Estimated by a model fitted to DFT

ML-estimated r2SCAN+rVV10 gives a film of orthorhombic SrRuO3 (100) on cubic PbTe (110) (remark: this method failed a lab check: work of separation) a work of separation of 0.9 J/m².
ML-estimated r2SCAN+rVV10 predicts that a film of tetragonal PdHg (110) on monoclinic Bi2Se3O10 (11-1) (remark: this method failed a lab check: work of separation) has a work of separation of 0.5 J/m².
ML-estimated r2SCAN+rVV10 predicts that an Al3Sc (111)/HfSiO4 (101) stack (remark: this method failed a lab check: a work of adhesion's change between two substrates) has a work of separation of 1.5 J/m².
ML-estimated r2SCAN+rVV10 gives a film of cubic FeRh (110) on eulytite-type Bi4Ge3O12 (110) (remark: this method failed a lab check: work of separation) a work of separation of 1.6 J/m².
ML-estimated r2SCAN+rVV10 gives a Pb (111)/rutile-type GeO2 (110) stack (remark: this method failed a lab check: a work of adhesion's change between two substrates) a work of separation of 0.7 J/m².
ML-estimated r2SCAN+rVV10 predicts that Pnma NiSi(011) on Pnma Nb2C(100) has a work of separation of 4.7 J/m².
ML-estimated r2SCAN+rVV10 predicts that a film of hexagonal TiB2 (10-11) on hexagonal ZnO (0001)A (remark: this method failed a lab check: work of separation) has a work of separation of 2.5 J/m².
ML-estimated r2SCAN+rVV10 predicts that a film of rhombohedral Ge4As2Te7 (0001) on cubic Tl2PtCl6 (111) has a work of separation of 0.4 J/m².
ML-estimated r2SCAN+rVV10 predicts that P-6m2 LiPd(10-11) on Fm-3m Cu(110) has a work of separation of 2.7 J/m².
ML-estimated r2SCAN+rVV10 predicts that a film of cubic Cu3TaSe4 (100) on rhombohedral Ba2NF (10-14) has a work of separation of 1.3 J/m².
ML-estimated r2SCAN+rVV10 gives a film of B2 TbMg (100) on cubic YN (100) (remark: this method failed a lab check: work of separation) a work of separation of 1.7 J/m².
ML-estimated r2SCAN+rVV10 predicts that I4/mmm HfH2(101) on P-6m2 ZrTe(10-10) has a work of separation of 1 J/m².
ML-estimated r2SCAN+rVV10 gives a film of cubic Ca (100) on bcc Mo (100) a work of separation of 1.9 J/m².
ML-estimated r2SCAN+rVV10 predicts that a film of hexagonal Re (0001) on orthorhombic Ru2Si (010) has a work of separation of 5.3 J/m².
ML-estimated r2SCAN+rVV10 predicts that a film of CrB-type NiB (111) on L12 NbRh3 (100) has a work of separation of 4.5 J/m².
ML-estimated r2SCAN+rVV10 predicts that Pm-3m HfRu(110) on Fm-3m CaF2(110) (remark: this method failed a lab check: work of separation) has a work of separation of 0.9 J/m².
ML-estimated r2SCAN+rVV10 predicts that a film of α-B6O (10-11) on tetragonal GeO2 (101) has a work of separation of 3.6 J/m².
ML-estimated r2SCAN+rVV10 predicts that a film of C40 TaGe2 (0001) on cubic TiN (100) has a work of separation of 1.9 J/m².
ML-estimated r2SCAN+rVV10 gives a film of δ-Ni2Si (100) on PuBr3-type DyCl3 (021) (remark: this method failed a lab check: work of separation) a work of separation of 0.9 J/m².
ML-estimated r2SCAN+rVV10 predicts that a film of hexagonal TaSi2 (10-10) on AlB2-type YSi2 (10-10) has a work of separation of 2.8 J/m².
ML-estimated r2SCAN+rVV10 gives Fm-3m Au(100) on R-3c AlF3(10-14) (remark: this method failed a lab check: work of separation) a work of separation of 0.4 J/m².
ML-estimated r2SCAN+rVV10 predicts that a film of CsCl-type TbZn (100) on hexagonal Ti2InN (0001) has a work of separation of 3.5 J/m².
ML-estimated r2SCAN+rVV10 gives a Na (110)/PdSi (011) stack (remark: this method has passed no lab check, and failed one on pairs that react) a work of separation of 1.6 J/m².
ML-estimated r2SCAN+rVV10 predicts that a film of WC-type MoP (10-10) on bcc Na (100) has a work of separation of 1.7 J/m².